Task: estimate the ML-r²SCAN+rVV10 with HSE06 band edges result for P4/nmm LaOBr(001) on I4/mmm KrF2(112).
Answer: valence band offset E_v(LaOBr) − E_v(KrF₂) 2.28 eV

Q: What does ML-r2SCAN meta-GGA give for the (210) surface of PaNiIn in F-43m?
A: The vacuum work function is 3.66 eV.

Q: What does ML-r2SCAN meta-GGA give for amorphous 71.1SiO₂-25.8GeO₂-3.1Al₂O₃ (mol%) (remark: a learned potential made the glass)?
A: The ε(0) is 4.32.

Task: estimate the ML-r2SCAN meta-GGA result for the (151) surface of Er4TaC4 in C2/m.
Answer: vacuum work function 3.12 eV

Q: What does ML-r2SCAN meta-GGA give for cubic Ce1 Ga5 Ru1 Sr5 in Pm-3m?
A: The modulus of rigidity is 25.5 GPa.

Q: What does ML-HSE06 hybrid DFT give for orthorhombic ordered Mg₀.₂₅Zn₀.₇₅Se in Pmn2₁?
A: The estimated VBM–CBM gap is 2.76 eV.

Task: estimate the ML-HSE06 with spin-orbit coupling where it matters, averaged at 300 K, over all directions result for RuS2 in Pa-3.
Answer: ⟨m_h*⟩ (HSE06) 1.83 m_0

Q: What does ML-r2SCAN meta-GGA give for Co₆₉B₂₁Fe₁₀ glass (remark: a learned potential made the glass; the modulus is about 15% above a fully relaxed glass's)?
A: The Young modulus is 182 GPa.

Q: What does ML-r2SCAN meta-GGA give for orthorhombic Ce1 Ni3 Rb2 S6 in Fmmm (evaluated at temperature T = 300 K)?
A: The monoisotopic lattice thermal conductivity is 1.84 W/(m·K).

Q: What does ML-r²SCAN+rVV10 with HSE06 band edges give for the SiC(100) (F-43m)/GeAsSe(001) (Pnna) heterointerface?
A: The valence band offset E_v(SiC) − E_v(GeAsSe) is -0.44 eV.

Task: estimate the ML-HSE06+SOC result for the In₀.₆₈₇₅Al₀.₃₁₂₅P₀.₈₁₂₅Sb₀.₁₈₇₅–In₀.₁₈₇₅Ga₀.₈₁₂₅Sb heterointerface, strained to ZnTe (001) (remark: this method failed a lab check).
Answer: conduction band offset E_c(In₀.₁₈₇₅Ga₀.₈₁₂₅Sb) − E_c(In₀.₆₈₇₅Al₀.₃₁₂₅P₀.₈₁₂₅Sb₀.₁₈₇₅) 0.09 eV

Q: What does ML-r2SCAN meta-GGA give for amorphous 79WO₃-21SrO (mol%) (remark: a learned potential made the glass)?
A: The ε(0) is 10.1.

Task: estimate the ML-r2SCAN meta-GGA result for trigonal Eu5 S12 Sn3 in P-3m1.
Answer: ΔH_f -1.49 eV per atom

Task: estimate the ML-r2SCAN meta-GGA result for a single Br ↔ Pb site swap in tetragonal Br1 F2 Na1 Pb1 in P4mm (charge: 0).
Answer: energy required to interchange two atoms on nearby lattice sites 4.18 eV

Q: What does ML-r²SCAN, quasi-harmonic to first order give for Lu4Ga2P2O13 in Cmmm?
A: The average linear CTE at room temperature (r2SCAN) is 5.8 ppm/K.

Q: What does ML-r²SCAN+rVV10 and HSE06 give for monoclinic ordered Hg₀.₃Cd₀.₇F₂ in C2/m?
A: The ε(0) is 9.3.

Q: What does ML-r²SCAN+rVV10 give for orthorhombic Ag4 F3 Ir9 Li8 in Pbcm?
A: The ΔH_f is -0.75 eV per atom.

Q: What does ML-r²SCAN+rVV10 give for orthorhombic Au1 Ga2 in Fddd?
A: The modulus of rigidity is 19.6 GPa.

Task: estimate the ML-r2SCAN meta-GGA result for amorphous Si₀.₈₈Ti₀.₁₂O₁.₂₆₃N₀.₄₉₁ (remark: a learned potential made the glass).
Answer: formation energy E_f -2.32 eV per atom

Task: estimate the ML-r2SCAN meta-GGA result for rhombohedral Ni1 O7 Pd3 in R3 (temperature: 300).
Answer: average lattice thermal conductivity κ_L at room temperature without isotope scattering (Boltzmann transport equation, r2SCAN) 39 W/(m·K)

Task: estimate the ML-r2SCAN meta-GGA result for the triclinic Er4 Hf3 O12 (111) surface in P-1 (remark: 4f levels left out).
Answer: valence band maximum below the vacuum level 6.43 eV

Q: What does ML-r²SCAN+rVV10 with HSE06 band edges give for a Nb₅Si₃(110) (I4/mcm)/La₂Pd₂O₅(100) (P4₂/m) stack (remark: this method failed a lab check)?
A: The Schottky barrier to the conduction band is 0.66 eV.

Task: estimate the ML-r2SCAN meta-GGA result for amorphous Si₈₈H₁₂ (density 2.230 g/cm³) (remark: a learned potential made the glass).
Answer: ε(0) 15.3

Task: estimate the ML model of a dielectric-dependent hybrid+SOC result for the BaTi₀.₅Ge₀.₅O₃–PbTiO₃ heterointerface, strained to CaTiO₃ (001) (remark: this method failed a lab check).
Answer: valence band offset E_v(BaTi₀.₅Ge₀.₅O₃) − E_v(PbTiO₃) -1.35 eV

Q: What does an ML model of a learned potential give for amorphous As₃₆Sb₇Se₂₉Te₂₈?
A: The ρ is 4.93 g/cc.

Task: estimate the ML-r²SCAN+rVV10 result for ZnAl2Te3Se in P1.
Answer: modulus of rigidity 23.1 GPa

Q: What does ML-r²SCAN with HSE06 band edges give for a missing sulfur atom in tetragonal Cu2 Mg1 S4 Ti1 in I-42m (growth conditions giving the lowest defect formation energy) (remark: further charges may be stable)?
A: The formation energy with the Fermi level at midgap is 2.92 eV.

Task: estimate the ML-r²SCAN+rVV10 with HSE06 band edges result for KCl(110) (rock salt type) with a RuAl(110) overlayer.
Answer: Schottky barrier to the conduction band 2.40 eV

Q: What does ML-r2SCAN meta-GGA give for a dilute Si impurity in hexagonal cobalt in P6₃/mmc?
A: The solution energy referenced to the solute's elemental chemical potential is -1.01 eV.

Q: What does ML-r²SCAN+rVV10 give for RhTe₂/ZrS₃ monolayer?
A: The unrelaxed work of adhesion is 0.28 J m⁻².

Task: estimate the ML-HSE06 hybrid DFT result for the tetragonal magnesium silicon nitride (102) surface in I-42d (from the bulk band edges).
Answer: valence band maximum below the vacuum level 6.58 eV

Task: estimate the ML-r2SCAN meta-GGA result for tetragonal Lu2 Zn3 in I4/mmm.
Answer: bulk resistivity at room temperature 23.3 μΩ-cm